Estimates for ideal, clean interfaces

ML-r2SCAN+rVV10 run on Rh(001) in contact with ZnO(11−20) (remark: this method failed a lab check: a work of adhesion's change between two substrates) finished: interfacial work of separation = 1.84 J/m2
ML-r2SCAN+rVV10 run on CuAl(001)/NbIr3(100) interface finished: interfacial work of separation = 5.82 J/m2
ML-r2SCAN+rVV10 run on Cr(100)/Nb(110) interface finished: interfacial work of separation = 3.36 J/m2
ML-r2SCAN+rVV10 run on Ta2Si(112)/SiO2(101) [P4_12_12] interface (remark: this method failed a lab check: work of separation) finished: interfacial work of separation = 2.92 J/m2
ML-r2SCAN+rVV10 run on RbLaS2(10-11)/SnS2(0001) interface finished: interfacial work of separation = 0.24 J/m2
ML-r2SCAN+rVV10 run on Cu(111)/ZrW2(100) interface finished: interfacial work of separation = 3.95 J/m2
ML-r2SCAN+rVV10 run on Ta4N5(100)/Ru(0001) interface finished: interfacial work of separation = 3.35 J/m2
ML-r2SCAN+rVV10 run on Ir3Si(101)/Co2FeAl(111) interface finished: interfacial work of separation = 4.17 J/m2
ML-r2SCAN+rVV10 run on P21/m HfS3(001) on F-43m AlSb(110) finished: interfacial work of separation = 0.37 J/m2
ML-r2SCAN+rVV10 run on cubic TaN(100)/BaCu2Se2(001) interface (remark: this method failed a lab check: work of separation) finished: interfacial work of separation = 1.8 J/m2
ML-r2SCAN+rVV10 run on Ta2B(001)/ZnCr2O4(100) interface (remark: this method failed a lab check: work of separation) finished: interfacial work of separation = 4.41 J/m2
ML-r2SCAN+rVV10 run on P-6m2 WN(10-12) on F-43m GaP(110) (remark: this method failed a lab check: work of separation) finished: interfacial work of separation = 2.51 J/m2
ML-r2SCAN+rVV10 run on Fe3Al(100)/VB2(10-12) interface finished: interfacial work of separation = 5.21 J/m2
ML-r2SCAN+rVV10 run on YCu5(10-10)/PtSe2(0001) interface finished: interfacial work of separation = 1.77 J/m2
ML-r2SCAN+rVV10 run on BaSb2O6(10-11)/AgCoO2(0001) interface finished: interfacial work of separation = 1.09 J/m2
ML-r2SCAN+rVV10 run on NiSi2(110)/Ru2Si(010) interface finished: interfacial work of separation = 3.71 J/m2